| Formula | Symmetry | Theory | Largest intraband plasma frequency [eV] |
|---|---|---|---|
| ErIrCu2 | Immm | ML-DFT-r2SCAN | 4.7 |
| ScHfB4 | P6/mmm | ML-DFT-r2SCAN | 5.9 |
| ScMgSn | P63/mmc | ML-DFT-r2SCAN | 4.2 |
| MgCu$_4$Sb$_2$ (magnesium copper antimonide) | No. 136 | ML-DFT-r2SCAN | 4.2 |